{"compound": "CaZnO₂", "space_group": "P2₁, monoclinic", "method": "ML-r2SCAN shifted to the HSE06 gap", "optical absorption coefficient for vertical transitions at a wavelength of 589 nm [per μm]": 0.0}
{"compound": "Na2CdNiF6", "space_group": "R3", "method": "ML-r2SCAN+U shifted to the HSE06 gap", "optical absorption coefficient for vertical transitions at a wavelength of 589 nm [per μm]": 0.0}
{"compound": "Ac₂(SO₄)₃", "space_group": "R3̄, rhombohedral", "method": "ML-r2SCAN shifted to the HSE06 gap+SOC", "optical absorption coefficient for vertical transitions at a wavelength of 589 nm [per μm]": 0.0}
{"compound": "Ag₂BeSnSe₂S₂", "space_group": "C2, monoclinic", "method": "ML-r2SCAN+rVV10 shifted to the HSE06 gap", "optical absorption coefficient for vertical transitions at a wavelength of 589 nm [per μm]": 4.9}
{"compound": "RaGa₂La₂O₇", "space_group": "R32, rhombohedral", "method": "ML-r2SCAN shifted to the HSE06 gap", "optical absorption coefficient for vertical transitions at a wavelength of 589 nm [per μm]": 0.0}
{"compound": "EuMgF₅", "space_group": "P4̄m2, tetragonal", "method": "ML-r2SCAN+U shifted to the HSE06 gap", "optical absorption coefficient for vertical transitions at a wavelength of 589 nm [per μm]": 0.0}
{"compound": "HgHfSe₂", "space_group": "P3̄m1, trigonal", "method": "ML-r2SCAN+rVV10 shifted to the HSE06 gap", "optical absorption coefficient for vertical transitions at a wavelength of 589 nm [per μm]": 18.5}
{"compound": "Cs₂LiRh(CN)₆", "space_group": "P2₁/c, monoclinic", "method": "ML-r2SCAN shifted to the HSE06 gap", "optical absorption coefficient for vertical transitions at a wavelength of 589 nm [per μm]": 0.0}